Surrogate-model predictions

* film of hexagonal Ti(10$\bar{1}$0) on trigonal Ta$_2$C(01$\bar{1}$1): estimated r2SCAN+rVV10 W$_{sep}$ 4.48 J/m^2
* P63/mmc Hf(0001) on Fm-3m NaCl(110): estimated r2SCAN+rVV10 (remark: this method failed a lab check: work of separation) W$_{sep}$ 0.77 J/m^2
* film of hexagonal PtSb(10$\bar{1}$0) on hexagonal Hf$_3$Al$_3$C$_5$(0001): estimated r2SCAN+rVV10 W$_{sep}$ 2.27 J/m^2
* Pm-3m PaIr3(111) on Pm-3m Ni3Si(111): estimated r2SCAN+rVV10 W$_{sep}$ 4.13 J/m^2
* film of hexagonal GaN(10$\bar{1}$0) on orthorhombic Zn$_2$SnO$_4$(101) [spinel (111)]: estimated r2SCAN+rVV10 W$_{sep}$ 2.17 J/m^2
* film of hexagonal Ti(0001) on tetragonal YB$_4$(110): estimated r2SCAN+rVV10 W$_{sep}$ 4.54 J/m^2
* film of fcc Cu(111) on orthorhombic Hf$_3$AlN(010): estimated r2SCAN+rVV10 W$_{sep}$ 4.01 J/m^2
* film of hexagonal Co(10$\bar{1}$1) on cubic Cu$_3$NbSe$_4$(110): estimated r2SCAN+rVV10 (remark: this method failed a lab check: work of separation) W$_{sep}$ 1.65 J/m^2
* Pm-3m YAg(110) on R-3 ZnTiO3(0001): estimated r2SCAN+rVV10 (remark: this method failed a lab check: work of separation) W$_{sep}$ 2.43 J/m^2
* Fm-3m TaC(100) on P4/nmm Ta2Se(001): estimated r2SCAN+rVV10 W$_{sep}$ 0.8 J/m^2
* film of tetragonal MnGa(001) on α-Al(111): estimated r2SCAN+rVV10 W$_{sep}$ 3.32 J/m^2
* P-3m1 Ge2As2Te5(0001) on C2/m As2Te3(001): estimated r2SCAN+rVV10 W$_{sep}$ 0.3 J/m^2
* film of cubic TiC(100) on monoclinic HfTe$_3$(001): estimated r2SCAN+rVV10 W$_{sep}$ 0.68 J/m^2
* film of tetragonal CrO$_2$(100) on tetragonal AgInS$_2$(101): estimated r2SCAN+rVV10 (remark: this method failed a lab check: work of separation) W$_{sep}$ 0.89 J/m^2
* R-3m Ba3Nb2O8(0001) on P42/nmc HfO2(101): estimated r2SCAN+rVV10 W$_{sep}$ 0.61 J/m^2
* film of hexagonal Ta$_2$AlC(0001) on tetragonal Cu$_2$ZnSnSe$_4$(100): estimated r2SCAN+rVV10 (remark: this method failed a lab check: work of separation) W$_{sep}$ 3.03 J/m^2
* Ce(111)/YF$_3$(010) interface: estimated r2SCAN+rVV10 (remark: this method failed a lab check: a work of adhesion's change between two substrates) W$_{sep}$ 0.74 J/m^2
* film of fcc Cu(100) on L12 CuAu$_3$(100): estimated r2SCAN+rVV10 W$_{sep}$ 3.24 J/m^2
* P4/mmm CoPt(101) on Cmcm SnSe(010): estimated r2SCAN+rVV10 (remark: this method failed a lab check: work of separation) W$_{sep}$ 1.42 J/m^2
* film of L12 ThRh$_3$(100) on hexagonal PbI$_2$(0001) [4H polytype]: estimated r2SCAN+rVV10 (remark: this method failed a lab check: work of separation) W$_{sep}$ 1.52 J/m^2
* film of fcc Rh(111) on orthorhombic Mo$_2$C(101): estimated r2SCAN+rVV10 W$_{sep}$ 4.62 J/m^2
* film of cubic SrF$_2$(111) on trigonal La$_2$O$_2$S(0001): estimated r2SCAN+rVV10 W$_{sep}$ 1.27 J/m^2
* film of tetragonal TaO$_2$(100) on orthorhombic AuSn$_4$(001): estimated r2SCAN+rVV10 W$_{sep}$ 0.41 J/m^2
* C2/m Ta2Te3(20-1) on Pnma Ni3B(010): estimated r2SCAN+rVV10 W$_{sep}$ 1.81 J/m^2
* Fm-3m HfC(100) on P63/mmc MoSe2(0001): estimated r2SCAN+rVV10 (remark: this method failed a lab check: work of separation) W$_{sep}$ 0.5 J/m^2
* film of orthorhombic BaI$_2$(001) on orthorhombic MgB$_4$(001): estimated r2SCAN+rVV10 W$_{sep}$ 0.51 J/m^2
* film of D022 NbGa$_3$(001) on orthorhombic Cd$_2$GeAs$_4$(001): estimated r2SCAN+rVV10 (remark: this method failed a lab check: work of separation) W$_{sep}$ 1.5 J/m^2
* film of tetragonal CoPt(100) on γ-Sr$_2$GeSe$_4$(100): estimated r2SCAN+rVV10 (remark: this method failed a lab check: work of separation) W$_{sep}$ 1.6 J/m^2
* film of cubic Cu$_3$Au(110) on hexagonal MoSe$_2$(0001): estimated r2SCAN+rVV10 (remark: this method failed a lab check: work of separation) W$_{sep}$ 1.07 J/m^2
* P63/mcm Hf5Ge3(0001) on Pnma ZrGe(001): estimated r2SCAN+rVV10 W$_{sep}$ 3.08 J/m^2
* P-3m1 SnS2(0001) on Pnma MoO3(100): estimated r2SCAN+rVV10 W$_{sep}$ 0.15 J/m^2
* P63/mmc Ti2GaN(0001) on Fd-3m LaRh2(110): estimated r2SCAN+rVV10 W$_{sep}$ 4.26 J/m^2